Surrogate-model predictions

Task: estimate the surrogate r²SCAN+rVV10 result for F-43m AlSb(110) on Fd-3m C(110).
Answer: W_sep 3 J/m^2

Task: estimate the surrogate r²SCAN+rVV10 result for the hexagonal NiSb(0001)/rhombohedral CaCO3(0001) interface (remark: this method failed a lab check: work of separation).
Answer: W_sep 0.9 J/m^2

Task: estimate the surrogate r²SCAN+rVV10 result for the vacancy-ordered double perovskite Cs2ZrCl6(111)/rhombohedral TlBiS2(0001) interface.
Answer: W_sep 0.2 J/m^2

Task: estimate the surrogate r²SCAN+rVV10 result for the cubic TiIr3(110)/orthorhombic Ru2Si(010) interface.
Answer: W_sep 5 J/m^2

Q: What does surrogate r²SCAN+rVV10 give for the cubic AlP(110)/tetragonal PbF4(001) interface?
A: The W_sep is 2.8 J/m^2.

Task: estimate the surrogate r²SCAN+rVV10 result for the hexagonal Mg(10-11)/cubic ZnAl2O4(110) interface (remark: this method failed a lab check: work of separation).
Answer: W_sep 1.6 J/m^2

Q: What does surrogate r²SCAN+rVV10 give for Ir(111) on N-ended Ti3AlN(001) (antiperovskite structure) (remark: this method has passed no lab check, and failed one on pairs that react)?
A: The W_sep is 4.6 J/m^2.

Task: estimate the surrogate r²SCAN+rVV10 result for P6/mmm BaAg5(10-10) on P42/mnm MgF2(110) (remark: this method failed a lab check: work of separation).
Answer: W_sep 0.6 J/m^2

Q: What does surrogate r²SCAN+rVV10 give for the V(110)/Zr-terminated SrZrO3(010) (orthorhombic perovskite structure) interface (remark: this method failed a lab check: a work of adhesion's change between two substrates)?
A: The W_sep is 2.1 J/m^2.

Q: What does surrogate r²SCAN+rVV10 give for the hexagonal PbI2(0001)/rhombohedral BaTiO3(11-20) interface?
A: The W_sep is 0.3 J/m^2.

Task: estimate the surrogate r²SCAN+rVV10 result for the hexagonal TaB2(10-11)/cubic Xe(110) interface (remark: this method failed a lab check: work of separation).
Answer: W_sep 0.2 J/m^2

Task: estimate the surrogate r²SCAN+rVV10 result for the tetragonal Ta2B(001)/cubic CoGa(110) interface.
Answer: W_sep 4.2 J/m^2

Q: What does surrogate r²SCAN+rVV10 give for the hexagonal WC(10-11)/cubic SiGe(110) interface (remark: this method failed a lab check: work of separation)?
A: The W_sep is 3.2 J/m^2.

Task: estimate the surrogate r²SCAN+rVV10 result for the tetragonal Sn(101)/rhombohedral NaYS2(0001) interface (remark: this method failed a lab check: work of separation).
Answer: W_sep 0.3 J/m^2

Task: estimate the surrogate r²SCAN+rVV10 result for Fm-3m Ni(111) on Pbcn FeAl3Si2(110).
Answer: W_sep 4 J/m^2

Task: estimate the surrogate r²SCAN+rVV10 result for the Tl(0001)/NiGe(011) (MnP structure) interface (remark: this method has passed no lab check, and failed one on pairs that react).
Answer: W_sep 1.4 J/m^2